Approximate values from a learned model for materials that may not exist

Compound; Symmetry; System; Functional; Remark; Result
Cs2HfAgTeRuI8; I-4; -; ML-GW (G0W0 from r²SCAN); -; predicted energy band gap 1.6 eV
Tl2InIr6Ru2; P1; interchange of one Ru atom and one Ir atom, charge: 0; ML-DFT-r2SCAN; -; formation energy of a pair of neighbouring anti-site defects -0.3 eV
(10-10) LiTi7N8 surface; P63/mcm; -; ML-r²SCAN+rVV10; -; surface energy γ 2.2 J m⁻²
melt-quenched amorphous SiO2–TiO2–SrO (74 mol% SiO2, 22 mol% TiO2, 4 mol% SrO); -; -; ML-DFT-r2SCAN; a learned potential made the glass; static dielectric constant ε0 5.9
VN(100)/CuAlTe2(110); -; -; ML-r²SCAN+rVV10 with HSE06 band edges; this method failed a lab check; φBn 1.5 eV
melt-quenched amorphous SnO2–In2O3–Al2O3 (81 mol% SnO2, 10.7 mol% In2O3, 8.3 mol% Al2O3); -; -; ML-r²SCAN+rVV10; a learned potential made the glass; formation energy E_f -1.9 eV/atom
Ca2MgNi2In3; Cm; -; ML-DFT-r2SCAN; -; predicted energy band gap 0.0 eV
Mg5MoRh6; Immm; -; ML-DFT-r2SCAN; -; bulk modulus 145 GPa
BaSrNi3F10; P2/c; -; ML-r²SCAN+U; -; hole effective mass mh* 18 m_e
Gd3Y3Ga2Co6; Cm; -; ML-DFT-r2SCAN; -; modulus of rigidity 27 GPa
LaSc0.5Y0.5O3/LaScO3 on KNbO3(001); -; -; an ML model of a dielectric-dependent hybrid+SOC; this method failed a lab check; VBO (LaSc0.5Y0.5O3 relative to LaScO3) -0.1 eV
Ti-terminated Ti2AlC(0001) (211 MAX type) covered by Cu(111); -; -; ML-r²SCAN+rVV10; this method failed a lab check; work of separation 4.3 J m⁻²
MnGeAsSeS3; C2; calculated at 300 K; ML-r²SCAN+rVV10; -; κL (isotopically pure) 3.2 W/(m K)
Mg2MnZnS4; I-42m; -; ML-DD-RSH-CAM with spin-orbit coupling; -; predicted energy band gap 4.7 eV
(113) Sc6PdAg5 surface; Cmmm; -; ML-DFT-r2SCAN; -; surface energy γ 1.3 J m⁻²
AlAs0.6875P0.3125/In0.4375Ga0.5625As0.9375P0.0625 heterostructure, coherently strained to (001)-oriented GaAs0.25P0.75; -; -; ML-HSE06+SOC; this method failed a lab check; VBO (AlAs0.6875P0.3125 relative to In0.4375Ga0.5625As0.9375P0.0625) -0.9 eV
melt-quenched amorphous In2O3–SnO2–Al2O3–SiO2 (30.3 mol% In2O3, 38 mol% SnO2, 10.6 mol% Al2O3, 21.1 mol% SiO2); -; -; ML-DFT-r2SCAN; a learned potential made the glass; static dielectric constant ε0 13
MgI2(0001)/Ag2GeO3(001) stack; -; -; ML-r²SCAN+rVV10; this method failed a lab check; work of separation 0.4 J m⁻²
Y5Si3(0001)/Cu3VS4(110) stack; -; -; ML-r²SCAN+rVV10; this method failed a lab check; work of separation 2.4 J m⁻²
Ga3YO6; Ia-3; O vacancy diffusion, ion charge: -2, path: the easiest; ML-r²SCAN on a learned potential's paths; -; activation energy for migration 0.7 eV
TiTaCo3Ga; P3m1; -; ML-PBEsol+SOC; -; room-temperature resistivity 93 μΩ·cm
MnCr2N3; Cmce; -; ML-DFT-r2SCAN; -; formation energy from the elements -0.6 eV/atom
Pb2TiO3; P4mm; -; ML-DFT-PBEsol; -; formation energy from the elements -1.9 eV/atom
Ga2Lu4O9; I-4; O_i; an ML model of the study of a defect (r²SCAN, against HSE06's band edges); further charges may be stable; ΔHf of the defect at EF = E_VBM + Eg/2 in its most favorable growth limit 1.4 eV